Machine-learning estimates, not calculations

With estimated HSE06, we obtain for substitutional Si on the O site adjacent to Mg at a site normally held by Zn in InGaZnO4 (P2/m) (an ordered alloy) (remark: shallow levels aren't counted) a transition level below conduction band (-1/-2) of 0.29 eV.